Estimated by a model fitted to DFT

crystal  method  remark  work of separation [J/m2]
Zr₅Si₃(101̄0) grown on copper gallium diselenide (110)  ML-estimated r2SCAN+rVV10  this method failed a lab check: work of separation  2.5
titanium carbide (100) grown on RbLaS₂(101̄4)  ML-estimated r2SCAN+rVV10  this method failed a lab check: work of separation  0.6
Pm-3m ThTe(100) on R-3c Ni3C(11-23)  ML-estimated r2SCAN+rVV10  -  4.7
V₃B₄(110) grown on cubic niobium nitride (100)  ML-estimated r2SCAN+rVV10  -  3.9
NbIr(110) grown on YGe₃(021)  ML-estimated r2SCAN+rVV10  -  3.6
SrPd₅(101̄0) grown on tin selenide (100) [Pnma]  ML-estimated r2SCAN+rVV10  this method failed a lab check: work of separation  1.9
Fm-3m Pt(111) on P3221 SiO2(10-11)  ML-estimated r2SCAN+rVV10  this method failed a lab check: work of separation  2
P4/mmm TaRu(101) on Fd-3m YIr2(111)  ML-estimated r2SCAN+rVV10  -  4.3